A fitted model's guesses for real and hypothetical materials (not simulated directly)

ML-HSE predicts that AlInCuAgO₄ (space group Pmma, #51) has an E_form of -1.62 eV per atom. ML-HSE gives GeBiO₃ (space group R-3, #148) an ε(0) of 16.7. ML-HSE predicts that Au₂ZnF₈ (space group P4/mcc, #124) has a predicted energy band gap of 3.87 eV. ML-r2SCAN with HSE06 band edges gives the As_{Si} defect in InCu₂SiS₄ (space group Pmn2₁, #31) (remark: further charges may be stable) a (0/-) acceptor level above the valence band of 0.87 eV. ML-r²SCAN gives a (11-1)-oriented Tl₃GeTeS₃ surface (space group C2/m, #12) an E_surf of 0.13 J m-2. ML-r²SCAN gives the V_{Fe}× defect in Fe₃Ni₄ (space group C2/c, #15) (iron-rich environment) an E_form of 1.77 eV. ML-r2SCAN+rVV10 with HSE06 band edges predicts that a Ti₃B₄(001) [Immm]/SrTiO₃(110) [Pm-3m] Schottky contact (remark: this method failed a lab check) has an n-SBH of 0.07 eV. ML-r2SCAN with HSE06 band edges gives the AuCu/AlGaAs₂(110) interface (remark: this method failed a lab check) an n-SBH of 1.05 eV.